# Neural-network predictions (not simulated directly)

[ML-r2SCAN+rVV10 with HSE06 band edges] BaNiO3(11-20) [P6_3/mmc]/Lu2SiO5(20-1) [C2/c] interface: VBM of BaNiO3 relative to Lu2SiO5 = -0.34 eV
[ML-r2SCAN+rVV10 with HSE06 band edges] Ca2PI(10-14) [R-3m]/SiO2(10-10) [P3_221] interface: VBM of Ca2PI relative to SiO2 = 3.98 eV
[ML-r2SCAN+rVV10 with HSE06 band edges] AlP(110) [F-43m]/InAs(110) [F-43m] interface, lattice match 3: VBM of AlP relative to InAs = -0.84 eV
[ML-r2SCAN+rVV10 with HSE06 band edges] B6As(10-11) [R-3m]/LiNbO3(11-20) [R3c] interface: VBM of B6As relative to LiNbO3 = 2.70 eV
[ML-r2SCAN+rVV10 with HSE06 band edges] HfSe3(101) [P2_1/m]/BaSnO3(100) [Pm-3m] interface: VBM of HfSe3 relative to BaSnO3 = 2.29 eV
[ML-r2SCAN+rVV10 with HSE06 band edges] R-3 CaPtF6(01-12) on Fm-3m ZrO2(110), fit 3: VBM of CaPtF6 relative to ZrO2 = -1.30 eV
[ML-r2SCAN+rVV10 with HSE06 band edges] Th2N2Te(101) [I4/mmm]/Si(100) [Fd-3m] interface: VBM of Th2N2Te relative to Si = -0.41 eV
[ML-r2SCAN+rVV10 with HSE06 band edges] Fd-3m Ge(100) on R-3 MgTiO3(0001): VBM of Ge relative to MgTiO3 = 4.13 eV
[ML-r2SCAN+rVV10 with HSE06 band edges] P21/m HfS3(001) on R-3m KPrS2(10-14) (remark: 4f levels left out): VBM of HfS3 relative to KPrS2 = -1.12 eV
[ML-r2SCAN+rVV10 with HSE06 band edges] 4H SiC(0001)A on P4/nmm SnO(001): VBM of SiC relative to SnO = -1.42 eV
[ML-r2SCAN+rVV10 with HSE06 band edges] I-42d MgSiAs2(110) on P-4m2 CdZnTe2(100) [zincblende (110)]: VBM of MgSiAs2 relative to CdZnTe2 = -0.10 eV
[ML-r2SCAN+rVV10 with HSE06 band edges] Mg2GeO4(110) [Fd-3m]/LaYO3(001) [Pnma] interface: VBM of Mg2GeO4 relative to LaYO3 = -1.01 eV
[ML-r2SCAN+rVV10 with HSE06 band edges] K2Se3(110) [Cmc2_1]/Si2N2O(010) [Cmc2_1] interface: VBM of K2Se3 relative to Si2N2O = 1.58 eV
[ML-r2SCAN+rVV10 with HSE06 band edges] Mg2Ge(111) [Fm-3m]/RbDyS2(0001) [R-3m] interface (remark: 4f levels left out): VBM of Mg2Ge relative to RbDyS2 = 0.33 eV
[ML-r2SCAN+rVV10 with HSE06 band edges] P-4m2 CdZnTe2(112) [zincblende (110)] on Cmce KO(111): VBM of CdZnTe2 relative to KO = -0.74 eV
[ML-r2SCAN+rVV10 with HSE06 band edges] LaScO3(100) [Pnma]/BeTe(111)B [F-43m] interface: VBM of LaScO3 relative to BeTe = -2.92 eV